| Compound | Symmetry | System | Theory | Remark | Result |
|---|---|---|---|---|---|
| beryllium cobalt oxide BeCo$_2$O$_4$ | No. 227 | - | ML-r2SCAN+U | - | hole mass 4.4 m_e |
| rock-salt CuBr | - | neutral bromine vacancy ($\mathrm{V_{Br}}$), μ_Br at the Br-rich limit | ML-r2SCAN+rVV10 | - | formation energy 2.18 eV |
| Al3Zr2Si4 | P41212 | (101) surface | ML-DFT (r2SCAN) | - | surface energy 1.36 J/m² |
| Ag2 Cd1 S3 Se1 Sn1 | No. 8 | antimony substitutional on tin ($\mathrm{Sb_{Sn}}$) | ML-hybrid DFT (HSE06) | further charges may be stable | transition level above valence band (0/-1) 1.21 eV |
| Ag2 N2 Se1 Te1 Th2 | No. 15 | calculated at 300 K | ML-DFT (r2SCAN) | - | isotopically pure lattice thermal conductivity 1.65 W/(m K) |
| ScPtAl intermetallic | No. 107 | - | ML-DFT (r2SCAN) | - | plasma frequency 4.30 eV |
| Ge1 La4 O2 Se1 | No. 10 | - | ML-hybrid DFT (HSE06) | - | estimated band gap 0.00 eV |
| PtZr intermetallic | No. 194 | (10$\bar{1}$0) surface | ML-DFT (r2SCAN) | - | work function 3.76 eV |
| Gd1 Lu1 O7 Se2 | No. 26 | neutral oxygen vacancy ($\mathrm{V_{O}}$), μ_O at the O-rich limit | ML-DFT (r2SCAN) | - | formation energy 2.67 eV |
| RhAl/HfO$_2$ | - | - | ML-DFT (r2SCAN) | a learned potential made the glass | unrelaxed work of separation 2.05 J/m² |
| InAs$_{1-x}$P$_x$ (x = 0.625)/CdSe$_{1-x}$Te$_x$ (x = 0.5), (001) orientation, at the in-plane lattice constant of InP | - | - | ML-HSE06 + SOC | this method failed a lab check | electron barrier from the first layer into the second 0.21 eV |
| EuB4O7 | Pmn21 | - | ML-hybrid DFT (HSE06) | - | estimated band gap 4.96 eV |
| HfW$_4$ intermetallic | No. 87 | (100) surface | ML-DFT (r2SCAN) | - | surface energy 3.39 J/m² |
| aluminum titanium nitride Al$_8$Ti$_3$N$_{12}$ | No. 8 | - | ML-DFT (r2SCAN) | - | bulk modulus 203 GPa |
| O4 Rh1 Sb1 | No. 109 | - | ML-DFT (r2SCAN) | - | mean electron effective mass 0.53 electron masses |
| As4 Co3 F6 O6 | No. 146 | - | ML-r2SCAN+U and HSE06 | - | electronic permittivity 2.88 |